Estimates from a network trained on simulations for real and hypothetical materials (not first-principles results)

## YCu3Pt2 [P6/mmm]
ML-r²SCAN results
ΔEf: -0.57 eV atom⁻¹

## BaIn2Se2 [R-3m], carriers: both
ML-HSE06 with spin-orbit coupling where it matters, averaged at 300 K, over all directions results
avg. mh* at the HSE06 level: 0.245 m₀

## C9H8N2S5(10-1) surface [P-1], from the bulk band edges
ML-HSE06 results
ionization potential: 5.34 eV

## La15Ni3Sn35Ru4 [Amm2]
ML-r²SCAN results
ΔEf: -0.64 eV atom⁻¹

## PdBi2 on top of O-terminated diamond(100)
ML-r2SCAN with HSE06 band edges results
remark: this method failed a lab check
Schottky barrier to the conduction band: 2.93 eV

## non-crystalline Ge-Se-Sb (36 at.% Se and 23 at.% Sb, balance Ge)
ML-r2SCAN+rVV10 results
remark: a learned potential made the glass
density: 5.18 g/cm3

## amorphous Fe83Zn17 oxynitride with 37% N
ML-r2SCAN+rVV10 results
remark: a learned potential made the glass
ΔEf: -1.10 eV atom⁻¹

## TiRh3 on top of ZnTe(001)
ML-r²SCAN results
interfacial energy: 0.68 J/m²

## HfMnCo [Imma]
ML-r²SCAN results
shear modulus: 86 GPa

## SiO2/HfO2 (amorphous, oxide dipole layer with Dy/C = 75/25)
ML-r²SCAN results
remark: a learned potential made the glass; this method failed a lab check; the HfO2 is largely crystalline
Vth change: -0.379 V

## SrMoN3 [P1]
ML-r²SCAN results
Tr(κL)/3 of the isotopically pure material at room temperature (BTE, r2SCAN functional): 6.0 W/(m K)

## non-crystalline Si22.6Hf15.7O32.1N29.6
ML-r²SCAN results
remark: a learned potential made the glass
static relative permittivity: 12.2

## non-crystalline S-Mg-Te (36 at.% Mg and 25 at.% Te, balance S)
ML-r2SCAN+rVV10 results
remark: a learned potential made the glass
ΔEf: -0.93 eV atom⁻¹

## YScRh2Te2 [I-42d]
ML-HSE06 results
ε_inf: 14.6

## Pd3W/amorphous SiO2 interface
ML-r²SCAN results
remark: a learned potential made the glass
unrelaxed W_sep: 0.32 J/m²

## La6BeZnBi2S14 [P21/c]
ML-r²SCAN results
mh*: 1.64 m₀

## Cr(110)/KBr(001) (rock salt type) interface
ML-r2SCAN+rVV10 with HSE06 band edges results
Schottky barrier to the conduction band: 1.41 eV

## Rh2Sb on BeTe(001)
ML-r²SCAN results
interfacial energy: 0.74 J/m²

## amorphous B62Zn29Y9 oxynitride with 45% N
ML-r2SCAN+rVV10 results
remark: a learned potential made the glass
modulus of elasticity in tension: 88 GPa

## CaZnSiO4(120) surface [Pnma]
ML-r²SCAN results
γ_surf: 1.04 J/m²

## amorphous Sn34As16P9Se41
ML-HSE06 results
remark: a learned potential made the glass
predicted electronic gap not counting tail states: 1.59 eV

## Dy3CuO [Cmcm]
ML-r²SCAN results
ΔEf: -1.37 eV atom⁻¹

## cubic YB12(110)/orthorhombic BaGeO3(001)
ML-r2SCAN+rVV10 with HSE06 band edges results
remark: this method failed a lab check
Schottky barrier to the conduction band: 0.44 eV

## Hg2SnGeP4 [I-4], Ge and Sn on each other's sites, charge: 0
ML-r²SCAN results
formation energy of a close antisite pair: 0.07 eV

## cubic TiIr3(110)/half-Heusler LiZnP(110)
ML-r2SCAN+rVV10 with HSE06 band edges results
remark: this method failed a lab check
Schottky barrier to the conduction band: 0.92 eV

## Ag2ScInO4 [P-3m1], Sn on the In site
ML-HSE06 results
remark: further charges may be stable
ε(0/+) − Ev: 2.12 eV

## Ir(111)/NbB(010) (CrB type) interface
ML-r2SCAN+rVV10 results
remark: this method failed a lab check
work of separation: 5.44 J/m²

## La2Ni3 on top of CdSe(0001)
ML-r²SCAN results
interfacial energy: -2.10 J/m²

## non-crystalline Sb-Se (39 at.% Se, balance Sb)
ML-r2SCAN with HSE06's shift results
remark: a learned potential made the glass; this method failed a lab check
predicted Tauc band gap: 0.51 eV

## non-crystalline silicon tantalum zinc oxide (Si0.74Ta0.19Zn0.07O2.025)
ML-r²SCAN results
remark: a learned potential made the glass
static relative permittivity: 5.76

## C6H8MnO4 [C2/c]
ML-r2SCAN+rVV10 results
shear modulus: 10.9 GPa

## Pm-3m NdZn(110) on F-43m BAs(110)
ML-r2SCAN+rVV10 results
remark: this method failed a lab check
work of separation: 2.18 J/m²